Machine-learning estimates, not calculations

NaMgF3(001) deposited on Sr2Ta2O7(010) by ML-predicted r2SCAN+rVV10 → work of separation 0.8 J/m²
PbBr2(101) deposited on NaI(110) by ML-predicted r2SCAN+rVV10 → work of separation 0.4 J/m²
LiBr(100) deposited on Cu2ZnGeSe4(101) by ML-predicted r2SCAN+rVV10 → work of separation 0.2 J/m²
Ti5Al2C3(0001) deposited on Ti2AlN(0001) by ML-predicted r2SCAN+rVV10 → work of separation 4.9 J/m²